According to ML-HSE06, a CaNi2P4O14(001) slab [No. 2] (from the bulk band edges) has an E_vac − E_VBM of 8.79 eV.
According to ML-HSE06, an Y8Ra3Ba3O18(101) slab [No. 84] (from the bulk band edges) has an E_vac − E_VBM of 5.02 eV.
According to ML-HSE06, a CdCuAgSiSe4(110) slab [No. 82] (from the bulk band edges) has an E_vac − E_VBM of 5.98 eV.
According to ML-r2SCAN+U, an InCoLaO5(11-26) slab [No. 148] (from the bulk band edges) has an E_vac − E_VBM of 6.13 eV.
At the ML-HSE06 level, a K3CsH4(001) slab [No. 139] (from the bulk band edges) shows an E_vac − E_VBM of 3.75 eV.
At the ML-HSE06 level, a Ba2P7I(001) slab [No. 11] (from the bulk band edges) shows an E_vac − E_VBM of 4.96 eV.
According to ML-HSE06, an AuF3(0001) slab [No. 167] (from the bulk band edges) has an E_vac − E_VBM of 9.28 eV.
According to ML-r2SCAN+rVV10, a CrAlS3(001) slab [No. 62] (from the bulk band edges) has an E_vac − E_VBM of 6.51 eV.
At the ML-HSE06 level, a WCa4N4Cl2(103) slab [No. 11] (from the bulk band edges) shows an E_vac − E_VBM of 4.35 eV.
At the ML-r2SCAN+rVV10 level, a Sb3CoS6(010) slab [No. 26] (from the bulk band edges) shows an E_vac − E_VBM of 5.90 eV.
At the ML-r2SCAN level, a LaO3H3(12-30) slab [No. 176] (from the bulk band edges) shows an E_vac − E_VBM of 5.68 eV.
According to ML-HSE06, the (100) surface of Li2CdSnTe4 [I-4] (from the bulk band edges) has an E_vac − E_VBM of 5.98 eV.
At the ML-r2SCAN+U level, a MnI2O5(11-1) slab [No. 15] (from the bulk band edges) shows an E_vac − E_VBM of 5.25 eV.
According to ML-r2SCAN, the (001) surface of Na3ScRh2O6 [C2/m] (from the bulk band edges) has an E_vac − E_VBM of 1.82 eV.
According to ML-HSE06, a LaC6N9(001) slab [No. 63] (from the bulk band edges) has an E_vac − E_VBM of 7.93 eV.
According to ML-r2SCAN, the (211) surface of C [Fd-3m] (from the bulk band edges) has an E_vac − E_VBM of 6.35 eV.
According to ML-r2SCAN, a TaZn2BiO6(111) slab [No. 2] (from the bulk band edges) has an E_vac − E_VBM of 6.27 eV.
According to ML-HSE06, a GaBe2CuSe4(001) slab [No. 121] (from the bulk band edges) has an E_vac − E_VBM of 5.54 eV.
According to ML-r2SCAN, a HfSr2S4(131) slab [No. 65] (from the bulk band edges) has an E_vac − E_VBM of 5.14 eV.
At the ML-r2SCAN level, a MoO3(001) slab [No. 129] (from the bulk band edges) shows an E_vac − E_VBM of 7.85 eV.
At the ML-HSE06 level, the (100) surface of CuMgOF2 [Cc] (from the bulk band edges) shows an E_vac − E_VBM of 7.58 eV.
According to ML-r2SCAN+U, a CrPO4(001) slab [No. 63] (from the bulk band edges) has an E_vac − E_VBM of 6.06 eV.
According to ML-r2SCAN+rVV10, an In2Li2Te3S(102) slab [No. 2] (from the bulk band edges) has an E_vac − E_VBM of 5.85 eV.
At the ML-r2SCAN+rVV10 level, a Na3SbS4(211) slab [No. 114] (from the bulk band edges) shows an E_vac − E_VBM of 5.47 eV.